Within ML-r2SCAN+rVV10 with HSE06 band edges, the Nb₄AlC₃(0001)/hexagonal CdSe(0001)A interface (remark: this method failed a lab check) is found to have an n-type Schottky barrier height of -0.12 eV.

Within ML-r2SCAN+rVV10 with HSE06 band edges, the Rh(111)/CdZnTe₂(001) [zincblende (100)] interface (remark: this method failed a lab check) is found to have an n-type Schottky barrier height of 0.88 eV.

Within ML-r2SCAN+rVV10 with HSE06 band edges, the Ir₃Si(001)/KI(100) interface (remark: this method failed a lab check) is found to have an n-type Schottky barrier height of 1.82 eV.

the TiN(100)/trigonal Si₃N₄(10-10) interface was studied in ML-r2SCAN+rVV10 with HSE06 band edges (remark: this method failed a lab check), where its n-type Schottky barrier height equals 3.71 eV.

the NbIr₃(110)/ScAl₃N₄(010) [wurtzite (11-20)] interface was studied in ML-r2SCAN+rVV10 with HSE06 band edges (remark: this method failed a lab check), where its n-type Schottky barrier height equals 2.50 eV.

P63mc Ru7B3(11-20) on P-4m2 InGaP2(100) [zincblende (110)] was studied in ML-r2SCAN+rVV10 with HSE06 band edges (remark: this method failed a lab check), where its n-type Schottky barrier height equals 0.84 eV.

Within ML-r2SCAN+rVV10 with HSE06 band edges, the hexagonal La(0001)/GeSb₂Te₄(0001) interface (remark: this method failed a lab check) is found to have an n-type Schottky barrier height of -0.03 eV.

Within ML-r2SCAN+rVV10 with HSE06 band edges, the Ca(110)/InGaP₂(112) [zincblende (110)] interface (remark: this method failed a lab check) is found to have an n-type Schottky barrier height of 0.69 eV.

Within ML-r2SCAN+rVV10 with HSE06 band edges, P63/mmc CrSb(10-10) on Pnma ScAlO3(100) (remark: this method failed a lab check) is found to have an n-type Schottky barrier height of 2.62 eV.

the Ta₂Ni(211)/Lu₂SiO₅(20-1) interface was studied in ML-r2SCAN+rVV10 with HSE06 band edges (remark: this method failed a lab check), where its n-type Schottky barrier height equals 1.91 eV.

the Co₂MnSi(110)/tetragonal PbTiO₃(100) interface was studied in ML-r2SCAN+rVV10 with HSE06 band edges (remark: this method failed a lab check), where its n-type Schottky barrier height equals 0.67 eV.

Within ML-r2SCAN+rVV10 with HSE06 band edges, the TaS₂(0001)/Ga₃PO₇(11-20) interface (remark: this method failed a lab check) is found to have an n-type Schottky barrier height of 2.61 eV.

the Nb₃Au(100)/NiSi₃P₄(102) interface was studied in ML-r2SCAN+rVV10 with HSE06 band edges (remark: this method failed a lab check), where its n-type Schottky barrier height equals 0.46 eV.

Within ML-r2SCAN+rVV10 with HSE06 band edges, the Pd₂Si(10-10)/CdCN₂(11-20) interface (remark: this method failed a lab check) is found to have an n-type Schottky barrier height of 2.00 eV.

Within ML-r2SCAN+rVV10 with HSE06 band edges, the NiAl(111)/AlNbO₄(001) interface (remark: this method failed a lab check) is found to have an n-type Schottky barrier height of 0.47 eV.

Within ML-r2SCAN+rVV10 with HSE06 band edges, the Cr₂AlC(0001)/BaMg₂P₂(0001) interface, coincidence cell 3 (remark: this method failed a lab check) is found to have an n-type Schottky barrier height of 0.03 eV.